Estimates, from a fitted model

Columns: ML-estimated formation enthalpy [eV/atom]; ML-estimated volume modulus [gigapascals]
CuSi: -0.04, 119
Nb₆Br₁₁: -1.04, 23.4
TiZn: -0.23, 107
Zr₂FeNi: -0.33, 129
Pd₃Se₂O₉: -0.67, 26.6
Cs₂AgPrCl₆: -2.18, 25.4
YSbS₄: -1.09, 46.6
ZnTe3: -0.23, 26.9
Li₁₄Sb₃AsO₁₆: -2.13, 88
Cu₃₀Sn₉Ir₅Rh₄: -0.14, 151
Zn2.06H0.94Se: -0.35, 35.1
FeCoO₃ (R3c, no. 161): -1.52, 222
SrNd2O4: -3.53, 108
TiNb₂: -0.03, 145
TiAg₂: -0.03, 114
CoIn₈Tm₂: -0.35, 69
YCrHO5 (P21/c): -2.34, 71
Ba₃Fe₂F₁₂: -3.45, 48.5
P₇Tb: -0.51, 59
Li₂Tl₃V₃SeF₂₄: -2.48, 19.1
TmIr₃: -0.61, 223
Sc₅Ge₃: -0.96, 91
Gd₁.₈Fe₀.₂O₃: -3.59, 145
TlZnF₃: -2.32, 76
HfAl₁.₉Zn₁.₁ (Pm-3m, no. 221): -0.43, 109
calcium metaplumbate: -1.99, 130
Pt₄Y₃: -1.17, 130
YSbTeI₄: -0.93, 17.1
Si₂Br: -0.38, 26.0
Yb₀.₃Dy₁.₇O₃: -3.91, 151
RbSmNiSe₃: -1.37, 30.1
Ce₂Tl: -0.39, 42.3